Surrogate-model predictions

## ZB GaAs, Cr in an interstitial position adjacent to H in an interstitial position
ML-estimated HSE06 hybrid DFT results
remark: shallow levels aren't counted
(0/+) charge transition level above the VBM: 0.68 eV

## 4H-SiC [P63mc, #186], Cl incorporated on the Si sublattice adjacent to H incorporated on the Si sublattice
surrogate HSE06 hybrid DFT results
E_bind for Cl_Si (q = 0) + H_Si (q = -2) -> (Cl_Si–H_Si) (q = -2) (positive means attraction): 2.11 eV

## rhombohedral perovskite LaAlO3, Mo incorporated on the La sublattice adjacent to a missing La atom
surrogate HSE06 hybrid DFT results
remark: shallow levels aren't counted
(4-/3-) charge transition level above the VBM: 5.09 eV

## In2O3 [Ia-3], Lu migration by the vacancy mechanism, bixbyite, on In's site, paired with a vacancy of In, charge -3
ML-r2SCAN meta-GGA results
migration barrier: 2.52 eV